# Predictions of a model fitted to DFT for known or invented materials (not calculations)

melt-quenched amorphous Ga₃Si₁₆Te₆₄S₁₇ was studied in ML-r²SCAN+D3 (remark: a learned potential made the glass), where its formation energy equals -0.10 eV/atom.